Values estimated by a neural network for known or invented materials:

| formula | symmetry | functional | remark | result |
|---|---|---|---|---|
| Pt₃Sn(111)/molybdenum trioxide (100) | - | ML-r2SCAN+rVV10 | this method failed a lab check | interface separation energy 0.61 J m⁻² |
| MnPt₁₂Al₃ | P4/mmm, tetragonal | ML-HSE06 | - | predicted band gap 0.00 eV |
| Nd₂MnPbTe₅ | Cmc2₁, orthorhombic | ML-HSE06 | 4f levels left out | predicted band gap 1.03 eV |
| scandium monogermanide (111) contact on cuprous oxide (110) | - | ML-r2SCAN+rVV10 with HSE06 band edges | this method failed a lab check | n-type Schottky barrier 0.74 eV |
| amorphous Ga5Se88Te7 | - | ML-r2SCAN+rVV10 | a learned potential made the glass | mass density 4.38 g/cm3 |
| BaPb₅S₃I₇ | C2/m, monoclinic | ML-r2SCAN+rVV10 | - | electron effective mass m* 1.01 mₑ |
| palladium(111)/TaN-terminated ε-TaN-structured tantalum nitride (0001) | - | ML-r2SCAN+rVV10 | this method failed a lab check | interface separation energy 2.57 J m⁻² |
| zirconium trialuminide (001) contact on yttrium orthosilicate (101̄) | - | ML-r2SCAN+rVV10 with HSE06 band edges | this method failed a lab check | n-type Schottky barrier 1.76 eV |